Surrogate-model predictions

formula	case	theory	long-range migration barrier [eV]
3C-SiC	Sr on the C site paired with a C vacancy with charge +2	ML-HSE06	5.4